- β-Ga₂O₃/β-ScGaO₃ heterojunction, coherently strained to (001)-oriented β-Ga₂O₃: an ML model of a dielectric-dependent hybrid+SOC (remark: this method failed a lab check) barrier height for holes going from β-Ga₂O₃ to β-ScGaO₃ -0.01 eV
- P213 RhSi(110) on F-43m BAs(110): ML-r2SCAN+rVV10 with HSE06 band edges (remark: this method failed a lab check) Ec − EF at the interface 1.42 eV
- NiAl₃Ga₄ (space group Pmmm, no. 47): ML-r2SCAN+rVV10 bulk modulus B 93 GPa
- Nd₂Y₃AsS₉ (space group P312, no. 149): ML-r²SCAN high-frequency dielectric constant ε∞ (r2SCAN) 7.12
- (112̄0)-oriented ScHfCAs surface (space group P6₃mc, no. 186): ML-r²SCAN specific surface energy 1.68 J m-2
- InAs/Al₀.₈₇₅Ga₀.₁₂₅As₀.₀₆₂₅Sb₀.₉₃₇₅ heterojunction, coherently strained to (110)-oriented InSb: ML-HSE06+SOC (remark: this method failed a lab check) barrier height for electrons going from InAs to Al₀.₈₇₅Ga₀.₁₂₅As₀.₀₆₂₅Sb₀.₉₃₇₅ 1.46 eV
- Nb4N5 on ZnSe(001): ML-r²SCAN interfacial energy σ 1.21 J m-2
- Ti on top of CdTe(001): ML-r²SCAN interfacial energy σ -0.04 J m-2
- amorphous Si76Cu14Ni10 oxynitride with 66% N: ML-r2SCAN+rVV10 (remark: a learned potential made the glass) formation energy E_f -1.46 eV per atom
- ordered ZnSn₀.₅Si₀.₅P₂ (space group I4̄, no. 82), Sn_Zn: ML-r2SCAN with HSE06 band edges (remark: further charges may be stable) charge-state transition level (-/0) referenced to the VBM 2.03 eV
- Nb₃Mo in contact with amorphous ZrO₂: ML-r²SCAN (remark: a learned potential made the glass; this method failed a lab check) gate electrode EWF 3.93 eV
- Rb4K3SbF8 (space group P-3m1): ML-r²SCAN electron band mass 0.89 m0
- BaZrF6 (space group Cmme), S on F's site: ML-r2SCAN with HSE06 band edges (remark: further charges may be stable) charge-state transition level (0/+) referenced to the VBM 4.16 eV
- (150)-oriented MgRhSi₂ surface (space group Cmcm, no. 63): ML-r²SCAN specific surface energy 1.23 J m-2
- Li₃GeSb₃Te₇ (space group R3, no. 146), Te_Li: ML-r2SCAN with HSE06 band edges (remark: further charges may be stable) charge-state transition level (0/+) referenced to the VBM 0.70 eV
- Mg₁₆Nb₃₁VO₉₆ (space group P1, no. 1), neutral v_Nb, Nb-rich: ML-r²SCAN formation enthalpy 13.05 eV